Rough figures, taken from calculations and perturbed at random.

Question: For P-3m1 CaMg2Sb2(0001) on I4mm BaSrTi2O6(110) [perovskite (100)], what is the conduction-band edge of CaMg2Sb2 above that of BaSrTi2O6 in approximate r²SCAN+rVV10 with HSE06 band edges? Answer: 1.80 eV.
Modelling an interfacial N_Ge or N_Si defect in the Ge/Si(001) heterostructure (1.69×10¹⁴ per cm²) (remark: another sort of site lies lower) with approximate hybrid DFT (HSE06), one finds that the E(impurity in Ge) − E(impurity in Si) is about 0.5 eV.
For a substitutional F impurity at the O site adjacent to a substitutional Mg impurity at the Sc site in bixbyite scandium oxide, the ε(+/0) − E_v at the approximate PBE0 level of theory is about 0.8 eV.
Entry for a substitutional F impurity at the O site adjacent to an O vacancy in sapphire (alumina) (remark: F_O–v_O(-2) has rearranged away from the named sites; at or just beyond a band edge in HSE06): approximate hybrid DFT (HSE06) ε(2-/3-) − E_v = about 7.9 eV.
If approximate r²SCAN+rVV10 with HSE06 band edges is used for PbO/MoS2 bilayer, the resulting conduction-band edge of PbO above that of MoS2 is 2.23 eV.
The value we adopt for the approximate hybrid DFT (HSE06) binding energy of the complex for Fermi level at the conduction band minimum (positive if bound) of a substitutional Ge impurity at the In site adjacent to a substitutional Zr impurity at the In site in bixbyite indium oxide is -0.19 eV.
For reference, the approximate r²SCAN with HSE06 band edges n-type Schottky barrier height for Hf5Ge3 on AlGaAs2(110) (remark: this method failed its lab check) is about 0.55 eV.
For AlSb/In0.75Al0.25Sb on In0.375Ga0.625Sb(001), we find the approximate HSE06 + SOC valence-band edge of AlSb above that of In0.75Al0.25Sb to be -0.4 eV.
What does approximate DFT (r2SCAN) give for the Arrhenius activation energy for diffusion of vacancy-assisted diffusion of substitutional Nb on Co sites in hcp cobalt (P63/mmc)? about 3.13 eV.
The entry for Cu2ZnSnS4(001)/La3TaO7(100) records the approximate r²SCAN+rVV10 with HSE06 band edges valence-band edge of Cu2ZnSnS4 above that of La3TaO7 as about 1.9 eV.
[approximate PBE0] The binding energy of the complex for (Al_Sn–V_O)^{+} from Al_Sn^{-} + V_O^{2+} (positive if bound) for a substitutional Al impurity at the Sn site adjacent to an O vacancy in rutile tin dioxide is 1.76 eV.
The predicted binding energy of the complex for (Mg_Al–Si_Al)^{2+} from Mg_Al^{+} + Si_Al^{+} (positive if bound) for a substitutional Mg impurity at the Al site adjacent to a substitutional Si impurity at the Al site in rhombohedral lanthanum aluminate (R-3c), using approximate PBE0, is 0.19 eV.
For a system consisting of a Zn antisite on the Ga site adjacent to a Ga vacancy in IGZO (P2/m, an ordered alloy) (remark: the host may rearrange around Zn_Ga–v_Ga(-1)), the approximate hybrid DFT (HSE06) metastable E_c − ε(-/2-) is 0.66 eV.
The impurity energy difference (Al0.25Ga0.75As bulk minus GaAs bulk) for O replacing As at the interface between Al0.25Ga0.75As and the GaAs(001) substrate (1.56×10¹⁴ per cm²), according to approximate DFT (r2SCAN), is -0.5 eV.
Approximate HSE06 + SOC | Sb for Si in plane 1 (site 3, with 4 Co and 2 Si as neighbours) at a contact of amorphous Co0.50Si0.50 on Si, sample 2 | segregation energy E_seg from the bulk | about -0.81 eV
If approximate hybrid DFT (HSE06) is used for substitutional Zn adjacent to an interstitial Na atom in diamond cubic silicon (Fd-3m), the resulting binding energy of the complex for Fermi level at the conduction band minimum (positive if bound) is about 1.27 eV.
With approximate hybrid DFT (HSE06), the E_mig along [0 1 0] for Ag diffusing interstitially in ordered crystalline IGZO (P2/m, 1+ charge state) is about 0.18 eV.
The approximate hybrid DFT (HSE06) metastable E_c − ε(0/-) for a substitutional In impurity at the Sn site adjacent to a substitutional Na impurity at the Sn site in alpha-tin monoxide is about 0.53 eV.
